# Properties predicted by machine learning for real and hypothetical materials

Formula; Space group; Functional; ħω_p,min [eV]
NiPt8Ga2; C2/m; ML-DFT (r2SCAN); 2.82
Pt10Ir3Al5Y18; I41/amd, #141; ML-DFT (r2SCAN); 1.68